Calculated results with some random noise added

* monoclinic ZrO2, empty O lattice site in the first coordination shell of one Ge atom in place of a host Zr atom: approximate HSE06 binding energy associated with Ge_Zr(-2) + v_O(+2) → Ge_Zr–v_O(0) 2.26 eV
* cubic BN, interstitially diffusing La with charge +3: approximate r2SCAN (remark: In r2SCAN a form with the displaced host atom further from the guest, or the host further rearranged, lies up to 1.0 eV below the lowest compact form) migration barrier (in all three dimensions) 3.96 eV
* quartz-type GeO2, complex of N at an O site and a H_i interstitial: approximate HSE06 fixed-charge binding energy for N_O(0) + H_i(+1) → N_O–H_i(+1) 0.93 eV
* alpha-quartz SiO2 [P3221], complex of substitutional P on the Si site and interstitial F at nearest-neighbour separation: approximate HSE06 (remark: P_Si–F_i(0) is lower with its parts further apart; F_i can rearrange into a lower defect) E_B (neutral) 5.67 eV
* 4H-silicon carbide, pair made of a Si antisite on the C site and a vanadium substitutional on Si: approximate HSE06 hybrid DFT binding energy (positive if they attract) (Si_C(0) + vanadium_Si(+1) → Si_C–vanadium_Si(+1)) 1.17 eV
* AlAs [F-43m], Ag migration by the interstitial mechanism, zinc-blende, charge +1: approximate r2SCAN kinetic barrier to long-range diffusion (in all three dimensions) 0.27 eV
* HfO2 [Pca21], Ti on Hf's site next to a vacancy of Hf: approximate HSE06 (remark: Ti_Hf–v_Hf(-4) may not be converged; Ti_Hf–v_Hf can rearrange into a lower defect) ε(-2/-4) referenced to the valence band edge 2.35 eV
* Si2N2O [Cmc21], P substituting for Si with the C-on-N substitution as its nearest neighbour: approximate HSE06 binding energy of the -2 complex -0.1 eV
* Sc2O3 [Ia-3], Ni on interstitial sites carrying total charge +2, bixbyite, unpaired electrons: 2: approximate r2SCAN migration energy (in all three dimensions) 1.83 eV
* 2H-MoS2 [P63/mmc], nearest-neighbor pair of a P_S substitution and a C_S substitution: approximate HSE06 (remark: C_S–P_S(-2) has its parts in two layers; C_S–P_S(-3) has its parts in two layers; at or just beyond a band edge in HSE06) energy of the -2/-3 transition below the conduction band bottom -0.73 eV
* β-Ga2O3, nearest-neighbor pair of Hf on the Ga site and a C_O substitution: approximate HSE06 (remark: C_O–Hf_Ga(+5) may not be converged; the host may rearrange around C_O–Hf_Ga(+5)) binding energy (positive if they attract) (C_O(+4) + Hf_Ga(+1) → C_O–Hf_Ga(+5)) -2.21 eV
* diamond, Ge on C's site next to interstitial C: approximate HSE06 (remark: Ge_C–C_i(-2) may not be converged) energy released by the reaction Ge_C(0) + C_i(-2) → Ge_C–C_i(-2) 2.68 eV
* HfZrO4, Co on interstitial sites [0], ordered ferroelectric, unpaired electrons: 1: approximate r2SCAN long-range migration barrier (along [1 0 0]) 1.79 eV
* HfSiO4 [I41/amd], complex of Ti substituting for Hf and a H atom at an interstitial site: approximate HSE06 binding energy of the +1 complex 0.45 eV
* InP [F-43m], Pt migration by the interstitial mechanism, zinc-blende, charge 0: approximate HSE06 migration enthalpy (in all three dimensions) 1.04 eV
* alpha-Al2O3 [R-3c], substitutional Ti on the Al site in the first coordination shell of Ge at a site normally held by Al: approximate HSE06 charge-conserving binding energy for Ge_Al(+1) + Ti_Al(0) → Ge_Al–Ti_Al(+1) 0.42 eV